Values estimated by a neural network for materials that may not exist (not simulated directly).

Ca₂AgSn₃ in Cm, No. 8 / ML-DFT-r2SCAN / average acoustic velocity 1.6 km s⁻¹
Ca2PdWO6 in P21/c / ML-r²SCAN+U / average acoustic velocity 3.5 km s⁻¹